Machine-learning estimates, not calculations

diamond cubic Si [Fd-3m], O on Si's site next to Pd on Si's site; surrogate HSE06; pair binding energy (O_Si• + Pd_Si× → (O_Si–Pd_Si)•, positive if bound): 1.82 eV
HfO2 [P21/c], Al migration by the interstitial mechanism, monoclinic, charge +1; estimated r²SCAN; migration barrier: 2.5 eV
orthorhombic Si₂N₂O [Cmc2₁], interstitial C diffusion, neutral; ML-HSE06; migration barrier: 2.09 eV
cubic diamond (C), Ga_C-Pd_C pair; ML-HSE06 (remark: shallow levels aren't counted); E(0/−1) - E_VBM: 2.95 eV
zircon-type ZrSiO₄ [I4₁/amd], interstitial Sn diffusion, +2 charge state; estimated r²SCAN; migration barrier: 0.72 eV
ZnO, C_O-Cl_O pair; ML-estimated HSE06; pair binding energy (Fermi level in the middle of the gap, positive if bound): 0.23 eV
wurtzite BeO, Ca_Be-In_Be pair; ML-HSE06; pair binding energy (Ca_Be× + In_Be′ → (Ca_Be–In_Be)′, positive if bound): 0.51 eV
2H-WSe₂ [P6₃/mmc], Nb_W-Niᵢ pair; ML-estimated HSE06 (remark: shallow levels aren't counted); E(0/−1) - E_VBM: 1.23 eV